# Surrogate-model predictions for real and hypothetical materials

According to ML-r2SCAN + SOC, Mg3Tc2As3S6Br7 (space group Cc) has a spin splitting of the valence band of 3.38 meV.

According to ML-r2SCAN, Tm2MnSi4 (space group Ibam) has a DOS at E_F of 0.365 per eV per atom.

According to ML-r2SCAN, BaPd6Bi4 (space group P-6m2) has a C33 of 127 GPa.

According to ML-r2SCAN+rVV10, C14H8I2 (space group C2/c) has a VB1–VB2 splitting of 0.003 eV.

According to ML-r2SCAN, the MgAlON (110) surface (space group Pca2_1) has a directionally averaged tensile surface stress of -0.76 N/m.

According to ML-r2SCAN+U, Na2CuFeF7 (space group Cc) has a Debye temperature from the mean lattice vibrational frequency of 491 K.

According to ML-r2SCAN, CeNi9Al4 (space group I4/mcm) has a largest sphere-integrated spin magnetisation of 0.59 μ_B.

At the ML-r2SCAN level, TmAgS2 (space group Pnma) shows a speed of longitudinal sound waves of 4.13 km s⁻¹.

At the ML-r2SCAN level, Pu3Mn5Ge5Bi2 (space group P2/m) shows an absolute value of the spin polarization at E_F of 1.2 %.

According to ML-r2SCAN, TaCuS2 (space group Pnma) (at 300 K) has a phonon thermal conductivity for a grain size of 100 nm of 3.84 W/mK.

At the ML-r2SCAN+U level, SrLa15Ni8O32 (space group P1) shows a largest atomic magnetic moment of 1.61 μ_B.

At the ML-r2SCAN, against HSE06's band edges level, interstitial Mn in PdSi64 (space group P-43m) shows a deepest defect transition level, from the nearer of the VBM and CBM of 0.362 eV.

According to ML-r2SCAN, SnTeO3(SeO3) (space group P-1) has an estimated smallest direct gap including spin–orbit coupling (SOC) of 3.64 eV.

According to ML-r2SCAN+rVV10 with HSE06 band edges, a H-site vacancy in Ba3Ca2At5H8 (space group Pnnm) (remark: further charges may be stable) has a donor ionization energy (+1/0) of 1.65 eV.

According to ML-r2SCAN, ordered LaSn1.5Ge0.5Pt (space group C2/m) has a DOS at E_F of 0.347 per eV per atom.

At the ML-r2SCAN+rVV10 level, CuInAl4S8 (space group R3m) (at 300 K) shows a percent of lattice heat conduction due to interband phonon tunneling of 6.7.